Surrogate-model predictions

* ZrB2(10-11)/Cu2CdGeTe4(001) interface: ML-predicted r²SCAN+rVV10 (remark: this method failed a lab check: work of separation) work of separation 1.64 J/m²
* V3Si(100)/RuTe2(100) interface: ML-predicted r²SCAN+rVV10 (remark: this method failed a lab check: work of separation) work of separation 2.77 J/m²